Compound, Symmetry, Theory, Interband imaginary permittivity ε″ at 3 eV
Zr₂Zn₃In₂, R3m, ML-r2SCAN, 16.9
Zn2Fe4Rh9Au9, P4/mmm, ML-r2SCAN, 13.4
Sc₆Pd₂Au, Immm, ML-r2SCAN, 8.8
Mg2Pt4NiGe3, P-4m2, ML-r2SCAN, 10.4
Ba₂CuZn, R3m, ML-r2SCAN+rVV10, 3.00
Pt₉In₂Ge, P4/mmm, ML-r2SCAN, 17.0
Ca₂Pd₄MgBi, P3̄m1, ML-r2SCAN, 8.1
Zr₃ScMn₁₀Ag₆, Cm, ML-r2SCAN, 12.6
La₂In₂Ge₃, Cmcm, ML-r2SCAN, 16.9
Ta₅Mn₈Ni₂Au₅, C2/m, ML-r2SCAN, 16.9
Ca4CrIn4Rh3Br4, P-6m2, ML-r2SCAN, 7.69
SnNbO3, Fd-3m, ML-r2SCAN, 2.95
Ca₄Rh₁₂Ga₃As, Im3̄m, ML-r2SCAN, 10.7
BaAg₆Ge₂, P4/mmm, ML-r2SCAN, 8.1
Ca₂PtGa₂, C2/c, ML-r2SCAN, 7.67
Ir5Si4, P21/m, ML-r2SCAN, 14.2
Hf₂₄Zr₂Bi₃Ru₆, C2/m, ML-r2SCAN, 17.3
ZrZn₂Sn₃, Cmmm, ML-r2SCAN, 20.3
Co₇SbAs₂, I4/mmm, ML-r2SCAN, 10.9
TaAgAl₂, P4/mmm, ML-r2SCAN, 14.5
CoZnCuGa, F4̄3m, ML-r2SCAN, 9.9
Ag6Zn5Si, Cmmm, ML-r2SCAN, 9.5
Mg2V2Si4Ag4PtAu2, P4/nmm, ML-r2SCAN, 14.6
IrCuFe, F-43m, ML-r2SCAN, 17.5
Rh₃Pt₂Ga₈, P2/m, ML-r2SCAN, 13.0
V₂Fe₂₅BMo₅, I4̄3m, ML-r2SCAN, 20.8
Zr₃NbBi, C2/m, ML-r2SCAN, 18.1
MnTi₅, P2₁/m, ML-r2SCAN, 20.5
Pd₂ZnSi, Cmcm, ML-r2SCAN, 11.3
Y2TiGe2In3, Amm2, ML-r2SCAN, 18.7
Sr₂InBiGe, P2₁/m, ML-r2SCAN+rVV10, 14.3
In3CuAl3Sn2, P-62m, ML-r2SCAN, 9.7